Estimates, from a fitted model

# ML-estimated enthalpy of formation ΔH_f [eV per atom]; ML-estimated point of fusion [K]; ML-estimated bulk modulus [GPa]; ML-estimated characteristic Debye temperature [kelvin]
In$_5$SiAg$_9$Se$_8$S$_6$, -0.44 1057 44 176
Pr$_4$CO$_4$, -2.9 2087 110 337
SnNb$_3$N$_5$, -0.9 1917 200 498
Pm$\bar{3}$m In$_{1.3}$Pd$_{0.7}$, -0.51 1099 90 228
ZnFe$_2$I$_4$O$_{14}$, -0.79 880 55 287
NH$_4$FeS$_2$O$_8$, -1.2 617 35 386
LaDy$_2$, -0.05 1382 37 159
Fd$\bar{3}$m Co$_{2.74}$Zn$_{0.26}$O$_4$, -1.4 1816 230 552
Cs$_2$TeF$_6$, -2.6 792 16 153
BaH$_8$SeO$_8$, -1.3 549 25 286
YNaK$_2$Cl$_6$, -2.4 957 19 226
Pmmn AlBrO, -2.5 1180 42 340
NiI0.8F1.2, -1.4 1163 34 214
Cs3PO4, -2.5 1201 32 189
Ti$_{0.96}$Nb$_{0.147}$Ta$_{0.063}$Cr$_{1.83}$, -0.04 1834 180 459
titanium diarsenide (TiAs$_2$), -0.71 1522 120 442